hexagonal Al5Ru4SnSr (space group P-6m2)
functional: ML-r²SCAN
R(550 nm): 47.2 %

tetragonal Bi2NiSrTa (space group I-4m2)
functional: ML-r²SCAN
elastic modulus c11: 93 GPa